Estimated by a model fitted to DFT

wurtzite gallium nitride, O hopping between interstitial positions, q=+2 by ML-predicted hybrid DFT (HSE06) -> migration barrier 2.2 eV
quartz (silica) (space group P3_221, #154), Nb dopant on a Si site adjacent to a native O interstitial by ML-estimated hybrid DFT (HSE06) (remark: shallow levels aren't counted) -> (2-/3-) level's depth below the conduction band minimum 0.16 eV
3C-silicon carbide, diffusion of Si-site Ta via Si vacancies, q=0 by ML-DFT (r2SCAN) -> migration barrier 4.38 eV
corundum alumina, diffusion of Al-site W via Al vacancies, q=0 by estimated DFT (r2SCAN) -> migration barrier 2.98 eV
sinoite (disilicon dinitride oxide), Ge dopant on a Si site adjacent to a S dopant on a N site by ML-estimated hybrid DFT (HSE06) (remark: shallow levels aren't counted) -> (+/-) level relative to the valence band maximum 4.01 eV
HfO2 (space group P21/c), P migration by the vacancy mechanism, monoclinic, on O's site, paired with a vacancy of O, charge +1 by ML-estimated hybrid DFT (HSE06) -> migration barrier 2.63 eV
Cu2O (space group Pn-3m), Pd migration by the interstitial mechanism, cuprite, charge +1 by estimated hybrid DFT (HSE06) -> migration barrier 0.62 eV
ordered Hf0.5Zr0.5O2 (space group Pc, #7), Ge dopant on a Zr site adjacent to a Sc dopant on a Hf site, ordered alloy structure by ML-predicted hybrid DFT (HSE06) (remark: shallow levels aren't counted) -> (+/0) level's depth below the conduction band minimum 4.93 eV